Ba2MoO11SnZn4 in P-31m, at T = 300 K by ML-DFT-r2SCAN -> lattice thermal conductivity (kL) 1.95 W/(m·K)
BeGaInS2Se2 in C2, at T = 300 K by ML-DFT-r2SCAN -> lattice thermal conductivity (kL) 8.2 W/(m·K)
CuS4SbSi2 in I-42m, at T = 300 K by ML-DFT-r2SCAN -> lattice thermal conductivity (kL) 2.85 W/(m·K)
GaLa3NiSe7 in P6_3, at T = 300 K by ML-DFT-r2SCAN -> lattice thermal conductivity (kL) 1.13 W/(m·K)
Ac2Ge2O7 in Fd-3m, at T = 300 K by ML-DFT-r2SCAN -> lattice thermal conductivity (kL) 3.8 W/(m·K)
Cu8GeO16Si3 in C222, at T = 300 K by ML-r2SCAN+U -> lattice thermal conductivity (kL) 4.4 W/(m·K)
Cu2LiS4Ta in P-42m, at T = 300 K by ML-DFT-r2SCAN -> lattice thermal conductivity (kL) 4.9 W/(m·K)
Sc4Hf3O12 in P1, at 300 K by ML-DFT-r2SCAN -> lattice thermal conductivity (kL) 2.61 W/(m·K)
As3Ga4Sb in P-43m, at T = 300 K by ML-r2SCAN+rVV10 -> lattice thermal conductivity (kL) 28.5 W/(m·K)
Ba2Sr4TiSiO10 in Cmc21, at 300 K by ML-DFT-r2SCAN -> lattice thermal conductivity (kL) 1.60 W/(m·K)
CaGa2O6Te in C2/c, at T = 300 K by ML-DFT-r2SCAN -> lattice thermal conductivity (kL) 5.4 W/(m·K)
AlGaTe4Zn in I-4, at T = 300 K by ML-DFT-r2SCAN -> lattice thermal conductivity (kL) 6.1 W/(m·K)